1. BaPbTi2O6 (C2/c, no. 15): ML-G0W0 with spin-orbit coupling predicted band gap 5.21 eV
2. Yb2Ta3Cr2Bi3 (P-31m): ML-hybrid DFT (HSE06) predicted band gap 0.00 eV
3. Se2RhH4Br (Pc, no. 7): ML-hybrid DFT (HSE06) predicted band gap 2.30 eV
4. Ba5(PO4)3Br (P-1, no. 2): ML-hybrid DFT (HSE06) predicted band gap 6.57 eV